# Values estimated by a neural network

formula; space group; system; functional; remark; result
a-Al2O3 with a TaBe metal gate, with 4.5 O/nm² at the interface; -; -; ML-DFT (r2SCAN); a learned potential made the glass; work of adhesion Wad for rigid separation 2.5 J m⁻²
trigonal Hf2Cd2N; P-3m1, #164; (01-15) surface plane; ML-DFT (r2SCAN); -; work function φ 3.9 eV
triclinic SrAg2SnTe2S2; P-1, #2; (20-1) surface plane, from the bulk band edges; ML-hybrid DFT (HSE06); -; VBM depth below vacuum 5.3 eV
tetragonal Ca4Al4GeS12; P-421c, #114; -; ML-DFT (r2SCAN); -; valence-band hole effective mass 3.2 m0
CaGaHgPPdRh2; R3m; -; ML-DFT (r2SCAN); -; plasma frequency 4.5 eV
V2C/Ga2AsSb (001) stack; -; -; ML-DFT (r2SCAN); -; specific interface energy γi 1.4 J m⁻²
Cr (100)–ML WSi2N4 interface; -; -; ML-r2SCAN+rVV10 with HSE06 band edges; this method failed a lab check; ΦBn 0.3 eV
trigonal Po6NO2; P-31m, #162; (10-11) surface plane; ML-DFT (PBEsol); -; E_surf 0.2 J m⁻²
trigonal BaRhTeO6; P312, #149; -; ML-r2SCAN+rVV10; without LO-TO splitting; ω_max(Γ) 683 cm⁻¹
tetragonal Zn2Cd3Se5; I-4m2, #119; Li substitutional on Cd (LiCd), under the most favorable growth conditions for the defect; ML-r2SCAN+rVV10 with HSE06 band edges; further charges may be stable; formation energy for EF in the middle of the band gap 0.2 eV
monoclinic Ga2O3 (100)/tetragonal BaTiO3 (100) heterojunction, fit 3; -; -; ML-r2SCAN+rVV10 with HSE06 band edges; -; hole barrier from Ga2O3 into BaTiO3 -0.4 eV
Lu15GaO16Se8; Cm; -; ML-DFT (r2SCAN); -; incompressibility 109 GPa